monolayer GeS on Mo(100)
functional: ML-r2SCAN+rVV10
unrelaxed work of separation: 5.14 J/m²

monolayer PbI2 on ZrC(100)
functional: ML-r2SCAN+rVV10
unrelaxed work of separation: 0.30 J/m²

monolayer WSSe (Se side down) on TiC(100)
functional: ML-r2SCAN+rVV10
unrelaxed work of separation: 0.42 J/m²

monolayer antimonene on IrO2(110)
functional: ML-r2SCAN+rVV10
unrelaxed work of separation: 2.43 J/m²

1L-PtS2/Cu(110)
functional: ML-r2SCAN+rVV10
unrelaxed work of separation: 1.43 J/m²

1L-ZrNCl/CoSi2(110)
functional: ML-r2SCAN+rVV10
unrelaxed work of separation: 0.26 J/m²

1L-ZrSe3/Sb(01-12)
functional: ML-r2SCAN+rVV10
unrelaxed work of separation: 0.47 J/m²

monolayer PtSe2 on Y(10-10)
functional: ML-r2SCAN+rVV10
unrelaxed work of separation: 4.31 J/m²

monolayer MoSSe (Se side down) on Cd(10-10)
functional: ML-r2SCAN+rVV10
unrelaxed work of separation: 0.43 J/m²

1L-HfSe2/NbSe2
functional: ML-r2SCAN+rVV10
unrelaxed work of separation: 0.26 J/m²

1L-MoS2/As(01-12)
functional: ML-r2SCAN+rVV10
unrelaxed work of separation: 0.38 J/m²

1L-BiOBr/Pd(110)
functional: ML-r2SCAN+rVV10
unrelaxed work of separation: 0.84 J/m²

1L-MoTe2/Pt(100)
functional: ML-r2SCAN+rVV10
unrelaxed work of separation: 1.73 J/m²

1L-antimonene/CoSi2(110)
functional: ML-r2SCAN+rVV10
unrelaxed work of separation: 1.36 J/m²

1L-TiS3/Td-WTe2
functional: ML-r2SCAN+rVV10
unrelaxed work of separation: 0.30 J/m²

monolayer SnS2 on Al(111)
functional: ML-r2SCAN+rVV10
unrelaxed work of separation: 6.66 J/m²

monolayer ZrSe3 on VTe2
functional: ML-r2SCAN+rVV10
unrelaxed work of separation: 0.30 J/m²

1L-MoSSe (S side down)/Rh(110)
functional: ML-r2SCAN+rVV10
unrelaxed work of separation: 1.83 J/m²

1L-ZrNCl/In(001)
functional: ML-r2SCAN+rVV10
unrelaxed work of separation: 0.29 J/m²

1L-PtSe2/In(101)
functional: ML-r2SCAN+rVV10
unrelaxed work of separation: 0.56 J/m²

monolayer GaS on RhTe2
functional: ML-r2SCAN+rVV10
unrelaxed work of separation: 0.24 J/m²

1L-h-BN/AuAl2(111)
functional: ML-r2SCAN+rVV10
unrelaxed work of separation: 0.30 J/m²

1L-SnS2/Td-MoTe2
functional: ML-r2SCAN+rVV10
unrelaxed work of separation: 0.24 J/m²

1L-PtS2/Ti2CCl2
functional: ML-r2SCAN+rVV10
unrelaxed work of separation: 0.24 J/m²